Machine-learning estimates, not calculations

According to ML-predicted DFT-r2SCAN, As_{i} diffusion in 4H-silicon carbide [P63mc] (q = 0) has a migration barrier of 1.67 eV.